# A fitted model's guesses

* MnIn4CoCl16 (P1): ML-r²SCAN+U+rVV10 bulk elastic modulus 16 GPa
* InGa2Ge3 (Cm): ML-r²SCAN shear modulus G 29 GPa
* Co(0001)/orthorhombic perovskite-type NaTaO3(010) interface: ML-r²SCAN+rVV10 (remark: this method failed a lab check) work of separation W_sep 0.7 J/m^2
* VInNi2 (Cmcm), (041) surface: ML-r²SCAN WF 4.4 eV
* I4/mmm MoSi2(001) on Pa-3 RuS2(100): ML-r²SCAN+rVV10 with HSE06 band edges (remark: this method failed a lab check) n-type Schottky barrier 0.2 eV
* ScVO4 (scandium orthovanadate) (I41/amd), C at the O position, at the defect's most favorable μ limit: ML-r²SCAN with HSE06 band edges (remark: further charges may be stable) defect formation energy with EF halfway between the VBM and CBM 4.0 eV
* amorphous Fe0.46Co0.26Ca0.2Ti0.08 alloy: ML-r²SCAN (remark: a learned potential made the glass) mass density 5.4 g/cm^3
* In0.0625Al0.9375As0.6875P0.3125/In0.25Al0.5625Ga0.1875As0.3125P0.6875 on GaAs(001): ML-HSE06 with spin–orbit coupling (remark: this method failed a lab check) CBO (second layer relative to the first layer) 0.1 eV
* Y8IrAl2 (C2/m): ML-r²SCAN plasma energy 1.9 eV
* SrCu2O4 (I41/a), Sr_Cu + Cu_Sr antisite pair, charge: 0: ML-r²SCAN formation energy of a pair of neighbouring anti-site defects 4.8 eV
* AgTeF7 (I4/mcm): ML-HSE06 estimated Eg 2.8 eV
* Pd(111)/O-terminated delafossite-type PdCoO2(0001) interface: ML-r²SCAN+rVV10 (remark: this method failed a lab check) work of separation W_sep 2.7 J/m^2
* RhCoS4 (C2/m): ML-r²SCAN+rVV10 plasma energy 3.2 eV
* BaCdGa4O8 (Imm2), (010) slab, from the bulk band edges: ML-r²SCAN valence band maximum below the vacuum level 7.3 eV
* Zr2SnO2 (I4/mmm), (102) surface: ML-r²SCAN E_surf 1.1 J/m^2
* RaCuMn2O6 (I4/mmm): ML-r²SCAN hole effective mass mh* 3 m_0
* Ba3CdBi2O9 (C2/c): ML-r²SCAN+U me* 0.27 m_0
* Cs2KPa2O7 (I4/mmm): ML-r²SCAN bulk elastic modulus 71 GPa
* Na7Ge3N2 (I4/mmm), (103) slab: ML-r²SCAN WF 2.4 eV
* Cr2AlC(0001) contact on RbYS2(10-14): ML-r²SCAN+rVV10 with HSE06 band edges (remark: this method failed a lab check) n-type Schottky barrier 0.4 eV
* GaAs0.375Sb0.625/Hg0.25Cd0.75Se on InAs0.875P0.125(001): ML-HSE06 with spin–orbit coupling (remark: this method failed a lab check) CBO (second layer relative to the first layer) -0.6 eV
* Pt(100)/monolayer HfSe2: ML-r²SCAN+rVV10 rigid work of separation 1.5 J/m^2
* crystalline HfZr/amorphous Al2O3: ML-r²SCAN (remark: a learned potential made the glass) unrelaxed work of adhesion 4.0 J/m^2
* Ti19N20 (I4/m), neutral vacant N site, N-rich: ML-r²SCAN formation energy 2.5 eV
* Ca8Pr3Te4As5RhAu (Pmm2): ML-r²SCAN+rVV10 formation energy -1.5 eV/atom
* Na2MnSe2 (Ibam), Mg in an interstitial position: an ML model of the study of a defect (r²SCAN+rVV10, against HSE06's band edges) (remark: further charges may be stable) ΔEf of the defect at midgap under optimal growth conditions for its formation 1.9 eV
* Sc5AgGa4 (P4/mmm): ML-r²SCAN (remark: without LO-TO splitting) highest-frequency Γ mode without LO–TO splitting 251 1/cm
* HfUZn4Ga2 (P4/mmm): ML-PBEsol shear modulus G 56 GPa
* In0.5Ga0.5Sb/AlAs0.75Sb0.25 on GaSb(001): ML-HSE06 with spin–orbit coupling (remark: this method failed a lab check) VBO (first layer relative to the second layer) 0.8 eV
* Tl2LaBr5 (Pnma): ML-HSE06 estimated Eg 4.0 eV
* Cu11CoGa12 (P63/mcm): ML-r²SCAN, quasi-harmonic to first order average linear CTE at 300 K (r2SCAN) 18 ×10⁻⁶ K⁻¹
* La3Ti6N11 (P4bm), neutral vacant Ti site, Ti-rich: ML-r²SCAN formation energy 7.6 eV